crystal; space group; case; functional; remark; result
In0.8125Ga0.1875As/In0.125Al0.6875Ga0.1875As0.625Sb0.375 on InAs0.5P0.5(001); -; -; ML-HSE06+SOC; this method failed a lab check; ΔEv (In0.8125Ga0.1875As relative to In0.125Al0.6875Ga0.1875As0.625Sb0.375) -0.05 eV
Ti; P6/mmm, no. 191; dilute limit of Zr doping; ML-r²SCAN; -; impurity solution energy relative to its pure element 0.29 eV
Mo(110) bonded to ZnF2(100) (rutile structure); -; -; ML-r2SCAN+rVV10 with HSE06 band edges; -; Schottky barrier height for electrons 1.54 eV
YAgSi2; Cmcm, no. 63; -; ML-r²SCAN; -; predicted energy gap 0.00 eV